Q: What does ML-DFT-r2SCAN give for HfNi2Ga in contact with 4H-SiC(0001)?
A: The interfacial energy γ is 1.48 J/m².